# Learned estimates of DFT results for possibly hypothetical materials

Crystal, Symmetry, Functional, Wavenumber ν̃ of the most intense IR line [1/cm]
AgCaF5Sr, "Pna21, no. 33", ML-DFT (r2SCAN), 265
TbBiO3, P63cm, ML-DFT (r2SCAN), 258
AsF18Mo2O2Sb, "I4/m, no. 87", ML-r2SCAN+rVV10 and r2SCAN, 767
Ba2CaS3, "P-3m1, no. 164", ML-r2SCAN+rVV10 and r2SCAN, 176
AgGa2NaTe4Tl, "C2/m, no. 12", ML-r2SCAN+rVV10 and r2SCAN, 166
Ga4In2O9, "I41/amd, no. 141", ML-DFT (r2SCAN), 420
Be2MgTe3, "Cc, no. 9", ML-r2SCAN+rVV10 and r2SCAN, 397
GeSb2S4, R-3m, ML-r2SCAN+rVV10 and r2SCAN, 53.2